Surrogate-model predictions

* θ-Al2O3 (C2/m), Ge_Al-Ba_Al associate: ML-estimated HSE E_bind for (Ba_Al–Ge_Al)^2+ formed from Ba_Al^+ + Ge_Al^+ (positive means attraction) -0.1 eV
* monoclinic ZrO2 (P21/c), Zn_Zr-Li_Zr associate: ML-HSE E_bind for (Li_Zr–Zn_Zr)^5- formed from Li_Zr^3- + Zn_Zr^2- (positive means attraction) -0.8 eV
* zincite (ZnO), Mn_Zn-Ge_Zn associate: ML-estimated HSE (remark: shallow levels aren't counted) (2+/+) defect level above the top of the valence band 2.19 eV
* wurtzite AlN, Br_N-As_N associate: ML-HSE E_bind for Fermi level at the valence band maximum (positive means attraction) -1.58 eV
* ceria (CeO2) (Fm-3m), Si on Ce's site next to Y on Ce's site: estimated HSE E_bind for neutral defects (positive means attraction) 0.59 eV
* zincblende GaAs, migration of the Te interstitial, -2 charge state: surrogate r²SCAN migration barrier 1.14 eV
* monoclinic HfO2 (P21/c), I on O's site next to Mg on Hf's site: estimated HSE (remark: shallow levels aren't counted) (5+/3+) defect level above the top of the valence band 0.51 eV
* diamond-cubic Ge (Fd-3m), Se_Ge-C_Ge associate: ML-HSE (remark: shallow levels aren't counted) donor ionization energy (+/0) 0.25 eV